Estimates, from a fitted model

So the ML-estimated band gap of InP0.9Sb0.1 is 0.95 electron volts.

The ML-estimated elastic constant c12 of Al0.9Ni0.1 is generally given as 54 gigapascals.

The ML-estimated refractive index of K2GeO3 has a value of 1.5.

Mn5Te2 is associated with an ML-estimated volume per atom V₀ of 17.4 Å³.

Figure 3. Structure of ReCs0.08N0.927, whose ML-estimated Poisson's ratio σ is 0.27.

Lab notebook, p. 12: FeRh3, ML-estimated formation enthalpy = 0.03 eV/atom

By comparison, the ML-estimated enthalpy of formation of GaNa3H6 is -0.14 eV/atom.

The ML-estimated coefficient of thermal conductivity of Zr0.08Ti0.92C0.9 equals 25.6 W/(m K).